Machine-learning estimates, not calculations

ML-r2SCAN+rVV10 predicts that I4/mcm Fe2B(001) on Im-3m V(111) has a work of interfacial separation of 5.42 J m-2.
ML-r2SCAN+rVV10 gives a film of cubic CoSi₂(110) on tetragonal IrO₂(100) a work of interfacial separation of 3.66 J m-2.
ML-r2SCAN+rVV10 predicts that the Cu(001)/B-terminated MgB₂(0001) interface (remark: this method has passed no lab check, and failed one on pairs that react) has a work of separation (WoS) of 4.16 J m-2.
ML-r2SCAN+rVV10 predicts that a film of cubic NaBr(100) on tetragonal BaMoO₄(001) has a work of interfacial separation of 0.33 J m-2.
ML-r2SCAN+rVV10 predicts that a film of trigonal SiTe₂(011̄1) on cubic MgAu(100) has a work of interfacial separation of 1.4 J m-2.
ML-r2SCAN+rVV10 gives a film of tetragonal MnAl(001) on TiSi₂(010) [Cmcm] a work of interfacial separation of 3.81 J m-2.
ML-r2SCAN+rVV10 gives a film of rhombohedral AlF₃(011̄2) on cubic ErAuSn(110) a work of interfacial separation of 0.96 J m-2.
ML-r2SCAN+rVV10 gives Sn(100) on LaGaO3(010) (orthorhombic perovskite structure) (remark: this method failed a lab check: a work of adhesion's change between two substrates) a work of separation (WoS) of 1.37 J m-2.
ML-r2SCAN+rVV10 predicts that a film of cubic YP(100) on orthorhombic ZrSi₂(001) has a work of interfacial separation of 1.26 J m-2.
ML-r2SCAN+rVV10 predicts that a film of orthorhombic BaSiN₂(010) on rhombohedral BiAlO₃(112̄0) has a work of interfacial separation of 0.82 J m-2.
ML-r2SCAN+rVV10 predicts that the Nb(110)/N-terminated tungsten carbide-structured TaN(101̄2) interface (remark: this method has passed no lab check, and failed one on pairs that react) has a work of separation (WoS) of 3.85 J m-2.
ML-r2SCAN+rVV10 predicts that a film of cubic CsBr(110) on cubic BeS(110) has a work of interfacial separation of 0.26 J m-2.